Properties predicted by machine learning for real and hypothetical materials

[ML-r2SCAN with HSE06 band edges] silver zinc gallium sulfide AgZn₂GaS₄ (Pmn2₁, orthorhombic), strontium-on-silver substitution (Sr_Ag) (remark: further charges may be stable): charge-state transition level (+1/0) referenced to the VBM = 2.80 eV